ML-r²SCAN+rVV10 with HSE06 band edges predicts that the ML MoTe2/Td-WTe2 interface (remark: this method failed a lab check) has an electron barrier of 1.0 eV.
ML-DFT (r2SCAN) gives cubic ScPdPtIn (F-43m, No. 216) a mean linear thermal expansion at 300 K of 14 ppm/K.
ML-r²SCAN+rVV10 gives tetragonal Mg2SSe (I-42d, No. 122) a mean linear thermal expansion at 300 K of 5 ppm/K.
ML-r²SCAN+rVV10 gives tetragonal Be4Se3S (P-4m2, No. 115) a bulk modulus of 86 GPa.
ML-r²SCAN+rVV10 with HSE06 band edges gives YN(100)/Cu2ZnGeTe4(100) a valence offset (film less substrate) of -0.4 eV.
ML-r²SCAN with HSE06's shift gives non-crystalline Sn8As56Te36 (remark: a learned potential made the glass; this method failed a lab check) a predicted Tauc gap of 0.5 eV.
ML-DFT (r2SCAN) predicts that CuGaSiSe4 (I-4) has an electron effective mass of 0.25 m_e.
ML-DFT (r2SCAN) gives non-crystalline Si28Te27Se45 (remark: a learned potential made the glass) a static dielectric constant of 8.
ML-DFT (r2SCAN) predicts that amorphous Si83Sr17 oxide (remark: a learned potential made the glass) has a formation energy of -3.0 eV/atom.
ML-DFT (r2SCAN) predicts that tetragonal Ca3Cu2Sc2O5S2 (I4/mmm, No. 139) has a hole mass of 1.4 m_e.
ML-r²SCAN with HSE06 band edges gives ScB2 on O-terminated diamond(111) (remark: this method failed a lab check) an electron barrier of 3.7 eV.
ML-r²SCAN+rVV10 gives triclinic Ba10Bi8Te9S6 (P1, No. 1) a shear modulus of 16 GPa.
ML-HSE06+SOC predicts that In0.1875Al0.0625Ga0.75As/Al0.125Ga0.875As on InP(110) (remark: this method failed a lab check) has a hole barrier from the first layer into the second of 0.0 eV.
ML-r²SCAN+rVV10 with HSE06 band edges predicts that R-3m Ba2PCl(10-14) on Pnma GeS(100) has a valence offset (film less substrate) of 0.1 eV.
ML-r²SCAN+U+rVV10 gives rhombohedral KCd3I8 (R-3m, No. 166) a formation energy of -0.8 eV/atom.
ML-DFT (r2SCAN) predicts that the (301) surface of PtAu8 (I4/mmm) has a work function of 5.3 eV.
ML-DFT (r2SCAN) predicts that tetragonal Mg2ThU7N16 (P4mm, No. 99) has a formation energy of -1.5 eV/atom.
ML-r²SCAN+rVV10 gives non-crystalline 69.3TiO2-30.7Al2O3 (mol%) (remark: a learned potential made the glass) a formation energy of -3.3 eV/atom.
ML-r²SCAN+rVV10 gives TiB(001) with a GdInO3(10-10) overlayer (remark: this method failed a lab check) a work of separation of 3.3 J/m².
ML-r²SCAN with HSE06 band edges gives Lu-site Zr (Zr_Lu) in thortveitite-type lutetium pyrosilicate (at the chemical potential limit most favorable to the defect) (remark: further charges may be stable) a formation energy with Fermi level in mid gap of -0.6 eV.
ML-r²SCAN+U gives Ba4La4MnCr3O16 (I4mm) a bulk modulus of 138 GPa.
ML-r²SCAN+rVV10 gives non-crystalline Zr85H15 (ρ = 1.986 g/cm³) (remark: a learned potential made the glass) a formation energy of 0.0 eV/atom.
ML-r²SCAN+rVV10 with HSE06 band edges gives the ML MoSSe (S side down)/Ru(10-10) interface (remark: this method failed a lab check) an electron barrier of 0.7 eV.
ML-r²SCAN+rVV10 predicts that TiSi2(010) (Fddd) with a Li(100) overlayer (remark: this method failed a lab check) has a work of separation of 1.9 J/m².